Surrogate-model predictions

monoclinic tantalum trisulfide (102̄) with a cubic trinickel silicide (100) overlayer by ML-predicted r²SCAN+rVV10 => work of separation (WoS) 2.41 J/m^2
Pnma PtGe(001) on P63/mmc Mg(0001) by ML-predicted r²SCAN+rVV10 => work of separation (WoS) 1.83 J/m^2
rhombohedral lithium cobalt oxide (101̄4) with a cubic ScRh₃ (100) overlayer by ML-predicted r²SCAN+rVV10 (remark: this method failed a lab check: work of separation) => work of separation (WoS) 3.17 J/m^2
Immm V3B4(001) on P-4m2 InGaSb2(001) [zincblende (100)] by ML-predicted r²SCAN+rVV10 (remark: this method failed a lab check: work of separation) => work of separation (WoS) 2.7 J/m^2
cubic lead (100) with a monoclinic Pd₇Se₂ (101̄) overlayer by ML-predicted r²SCAN+rVV10 => work of separation (WoS) 2.01 J/m^2
Pm-3m SrMg(110) on R-3m RbTmO2(10-14) by ML-predicted r²SCAN+rVV10 (remark: this method failed a lab check: work of separation) => work of separation (WoS) 0.89 J/m^2
orthorhombic TaVO₅ (101) with an orthorhombic barium germanate (001) overlayer by ML-predicted r²SCAN+rVV10 => work of separation (WoS) 0.58 J/m^2
cubic tantalum (110) with a hexagonal scandium monotelluride (101̄3) overlayer by ML-predicted r²SCAN+rVV10 => work of separation (WoS) 2.48 J/m^2
I4/m Hf5Te4(110) on Cmcm NbB(001) by ML-predicted r²SCAN+rVV10 => work of separation (WoS) 2.08 J/m^2
P4/mmm MnPt(101) on Fm-3m YSe(100) by ML-predicted r²SCAN+rVV10 => work of separation (WoS) 1.93 J/m^2
Pbcn W2C(010) on Cmc21 Gd3GaO6(110) by ML-predicted r²SCAN+rVV10 (remark: this method failed a lab check: work of separation) => work of separation (WoS) 2.04 J/m^2
trigonal Ti₃O (101̄0) with a cubic HfMo₂ (111) overlayer by ML-predicted r²SCAN+rVV10 => work of separation (WoS) 4.75 J/m^2
hexagonal Zr₅Si₃ (101̄0) with a cubic tantalum nitride (100) overlayer by ML-predicted r²SCAN+rVV10 => work of separation (WoS) 3.35 J/m^2
I-42d ZnGeAs2(110) on P42/mnm ZnF2(100) by ML-predicted r²SCAN+rVV10 => work of separation (WoS) 0.47 J/m^2
tetragonal lanthanum oxychloride (001) with an orthorhombic scandium monogermanide (001) overlayer by ML-predicted r²SCAN+rVV10 (remark: this method failed a lab check: work of separation) => work of separation (WoS) 0.5 J/m^2
rhombohedral gallium oxide (0001) with a cubic neodymium monotelluride (100) overlayer by ML-predicted r²SCAN+rVV10 (remark: this method failed a lab check: work of separation) => work of separation (WoS) 1.62 J/m^2
Pm-3m VIr3(111) on C2/m NbTe2(20-1) by ML-predicted r²SCAN+rVV10 => work of separation (WoS) 1.79 J/m^2
cubic Ti₃AlN (100) with a cubic SrHg (110) overlayer by ML-predicted r²SCAN+rVV10 => work of separation (WoS) 1.7 J/m^2
P63/mmc V2AlC(0001) on P63/mmc Hf(0001) by ML-predicted r²SCAN+rVV10 => work of separation (WoS) 4.76 J/m^2
orthorhombic RuGa₂ (010) with a cubic tantalum (110) overlayer by ML-predicted r²SCAN+rVV10 (remark: this method failed a lab check: work of separation) => work of separation (WoS) 3.97 J/m^2
P63/mmc Ti(0001) on Fm-3m Pt(100) by ML-predicted r²SCAN+rVV10 => work of separation (WoS) 6.68 J/m^2
monoclinic cobalt monogermanide (110) with a rhombohedral Pt₂Te₃ (0001) overlayer by ML-predicted r²SCAN+rVV10 => work of separation (WoS) 1.3 J/m^2
cobalt (0001)/MoSi-terminated trimolybdenum silicide (001) by ML-predicted r²SCAN+rVV10 (remark: this method has passed no lab check, and failed one on pairs that react) => interfacial cleavage energy 4.48 J/m^2
hexagonal scandium oxysulfide (0001) with an orthorhombic HfGeTe₄ (010) overlayer by ML-predicted r²SCAN+rVV10 => work of separation (WoS) 0.18 J/m^2
P-3m1 SiTe2(01-11) on Pnnm CaBr2(100) by ML-predicted r²SCAN+rVV10 (remark: this method failed a lab check: work of separation) => work of separation (WoS) 0.18 J/m^2
cubic cadmium telluride (110) with an orthorhombic ruthenium diboride (001) overlayer by ML-predicted r²SCAN+rVV10 (remark: this method failed a lab check: work of separation) => work of separation (WoS) 1.55 J/m^2
rhombohedral zinc hexafluorostannate (112̄0) with a cubic aluminum antimonide (110) overlayer by ML-predicted r²SCAN+rVV10 => work of separation (WoS) 1.09 J/m^2
rhombohedral diyttrium carbide (0001) with an orthorhombic dimolybdenum carbide (101) overlayer by ML-predicted r²SCAN+rVV10 => work of separation (WoS) 3.2 J/m^2
cubic strontium selenide (100) with a cubic iridium (110) overlayer by ML-predicted r²SCAN+rVV10 (remark: this method failed a lab check: work of separation) => work of separation (WoS) 1.6 J/m^2
cubic magnesium orthogermanate (110) with a hexagonal manganese antimonide (101̄0) overlayer by ML-predicted r²SCAN+rVV10 (remark: this method failed a lab check: work of separation) => work of separation (WoS) 1.65 J/m^2
cubic sodium chloride (100) with a tetragonal lanthanum oxytelluride (102) overlayer by ML-predicted r²SCAN+rVV10 => work of separation (WoS) 0.6 J/m^2
I4/mmm TiH2(101) on Pnma Sr2Si(001) by ML-predicted r²SCAN+rVV10 (remark: this method failed a lab check: work of separation) => work of separation (WoS) 1 J/m^2